Surrogate-model predictions

{"compound": "interface between Sn (100) and ReO3 (110)", "method": "ML-r2SCAN+rVV10", "remark": "this method has passed no lab check, and failed one on pairs that react", "W_sep [J/m²]": 0.58}
{"compound": "P63/m Nb3S4 (10-10)/I4/mcm V5Si3 (101)", "method": "ML-r2SCAN+rVV10", "W_sep [J/m²]": 2.62}
{"compound": "P41212 Ti5Si4(001) on P-3m1 Co2AlSi2(0001)", "method": "ML-r2SCAN+rVV10", "W_sep [J/m²]": 3.36}
{"compound": "Fm-3m HfC (100)/Fm-3m PrH2 (110)", "method": "ML-r2SCAN+rVV10", "W_sep [J/m²]": 1.47}
{"compound": "I4/mmm Ba2PbO4 (110)/I-42d AgAlTe2 (101)", "method": "ML-r2SCAN+rVV10", "W_sep [J/m²]": 1.59}
{"compound": "Im-3m Fe(110) on P63/mcm Y5Si3(10-10)", "method": "ML-r2SCAN+rVV10", "W_sep [J/m²]": 3.49}
{"compound": "R-3c LaAlO3 (11-20)/Fm-3m SrO (100)", "method": "ML-r2SCAN+rVV10", "W_sep [J/m²]": 0.85}
{"compound": "Pnnm CuSe2 (001)/P63/mmc Re (0001)", "method": "ML-r2SCAN+rVV10", "W_sep [J/m²]": 3.17}
{"compound": "Fd-3m TiW(111) [bcc (111)] on P4/nmm CaHCl(001)", "method": "ML-r2SCAN+rVV10", "remark": "this method failed a lab check: work of separation", "W_sep [J/m²]": 0.64}
{"compound": "I4/mmm La2O2Te (101)/I4/mmm Tb2O2Te (101)", "method": "ML-r2SCAN+rVV10", "W_sep [J/m²]": 1.91}
{"compound": "I4/mmm Mn2Au (001)/P21/c Ba3P14 (010)", "method": "ML-r2SCAN+rVV10", "remark": "this method failed a lab check: work of separation", "W_sep [J/m²]": 2.11}
{"compound": "I41/amd WB (001)/I-42m V3S (110)", "method": "ML-r2SCAN+rVV10", "W_sep [J/m²]": 4.18}